compound	symmetry	functional	result
La4MgZrS2N6	P2_1/c	ML-r2SCAN meta-GGA	hydrostatic pressure coefficient of the energy gap -6 meV/GPa
Sm2Sc4Se9	P-3c1	ML-r²SCAN+rVV10 shifted to the HSE06 gap	RI at 589 nm (polarization ⊥ c) 3.12